Calculated results with some random noise added

α-Al2O3 [R-3c], C_O-C_O complex | approximate HSE06 (remark: C_O–C_O(-4) may not be converged; a level of C_O–C_O may be missing) | transition level above valence band (-2/-4) 6.11 eV
3C-SiC, P on the Si sublattice immediately neighbouring C occupying one Si site | approximate HSE06 | binding energy for all-neutral constituents -0.4 eV